ML estimates for possibly hypothetical materials (not calculations):

Pnna GeAsSe(001) on F-43m GaAs(111)A, fit 3 / ML-r2SCAN+rVV10 with HSE06 band edges / VBM of GeAsSe relative to GaAs -1.43 eV
cubic GeTe(100) covered by chalcopyrite MgGeAs2(100) / ML-r2SCAN+rVV10 with HSE06 band edges / VBM of MgGeAs2 relative to GeTe -0.75 eV
tetragonal Cu2ZnSnSe4(100) covered by tetragonal SmSF(001) / ML-r2SCAN+rVV10 with HSE06 band edges (remark: 4f levels left out) / VBM of SmSF relative to Cu2ZnSnSe4 -1.29 eV
R-3m NaLuS2(0001) on Fd-3m Ge(111) / ML-r2SCAN+rVV10 with HSE06 band edges / VBM of NaLuS2 relative to Ge -0.53 eV
hexagonal CdSe(0001)A covered by cubic MgS(100) / ML-r2SCAN+rVV10 with HSE06 band edges / VBM of MgS relative to CdSe -0.70 eV
tetragonal BaAu2O4(112) covered by cubic CdF2(110) / ML-r2SCAN+rVV10 with HSE06 band edges / VBM of CdF2 relative to BaAu2O4 -2.94 eV
Fm-3m NaBr(100) on P42/mnm SnO2(110), fit 2 / ML-r2SCAN+rVV10 with HSE06 band edges / VBM of NaBr relative to SnO2 0.83 eV
P21/m HfSe3(001) on Fd-3m Si(100) / ML-r2SCAN+rVV10 with HSE06 band edges / VBM of HfSe3 relative to Si -0.04 eV
TiO2(110) [P42/mnm] covered by rhombohedral RbPrSe2(0001), lattice match 3 / ML-r2SCAN+rVV10 with HSE06 band edges (remark: 4f levels left out) / VBM of RbPrSe2 relative to TiO2 2.83 eV
monoclinic TaON(100) covered by cubic HfO2(111) / ML-r2SCAN+rVV10 with HSE06 band edges / VBM of HfO2 relative to TaON -0.79 eV
orthorhombic AlGaN2(010) [wurtzite (10-10)] covered by cubic SrF2(110) / ML-r2SCAN+rVV10 with HSE06 band edges / VBM of SrF2 relative to AlGaN2 -3.95 eV
F-43m ZnTe(110) on R-3m NiBr2(0001) / ML-r2SCAN+rVV10 with HSE06 band edges / VBM of ZnTe relative to NiBr2 1.72 eV
orthorhombic CaSO4(100) covered by cubic Si(111) / ML-r2SCAN+rVV10 with HSE06 band edges / VBM of Si relative to CaSO4 4.52 eV
hexagonal InGaO3(0001) covered by trigonal BaZnO2(0001) / ML-r2SCAN+rVV10 with HSE06 band edges / VBM of BaZnO2 relative to InGaO3 1.21 eV
tetragonal ZrO2(101) covered by orthorhombic Mg2SiO4(101) / ML-r2SCAN+rVV10 with HSE06 band edges / VBM of Mg2SiO4 relative to ZrO2 0.40 eV
pyrochlore Ca2Ta2O7(110) covered by monoclinic HfS3(001) / ML-r2SCAN+rVV10 with HSE06 band edges / VBM of HfS3 relative to Ca2Ta2O7 -0.84 eV
monoclinic Y2MoO6(110) covered by cubic GaP(100) / ML-r2SCAN+rVV10 with HSE06 band edges / VBM of GaP relative to Y2MoO6 2.54 eV
orthorhombic BaTiO3(100) covered by perovskite YCrO3(100) / ML-r2SCAN+rVV10 with HSE06 band edges / VBM of YCrO3 relative to BaTiO3 0.66 eV
tetragonal HfO2(100) covered by tetragonal AgAlSe2(101) / ML-r2SCAN+rVV10 with HSE06 band edges / VBM of AgAlSe2 relative to HfO2 2.83 eV
tetragonal AlInP2(112) [zincblende (110)] covered by cubic KBr(100) / ML-r2SCAN+rVV10 with HSE06 band edges / VBM of KBr relative to AlInP2 -1.98 eV
hexagonal BeO(11-20) covered by monoclinic InTaO4(110) / ML-r2SCAN+rVV10 with HSE06 band edges / VBM of InTaO4 relative to BeO 0.08 eV
R-3m Ba3Nb2O8(01-15) on P42/m PdS(110) / ML-r2SCAN+rVV10 with HSE06 band edges / VBM of Ba3Nb2O8 relative to PdS -1.95 eV
tetragonal CdZnTe2(100) [zincblende (110)] covered by trigonal SrMg2Bi2(0001) / ML-r2SCAN+rVV10 with HSE06 band edges / VBM of SrMg2Bi2 relative to CdZnTe2 0.92 eV
cubic Li3Sb(110) covered by cubic CsBr(110) / ML-r2SCAN+rVV10 with HSE06 band edges / VBM of CsBr relative to Li3Sb -4.02 eV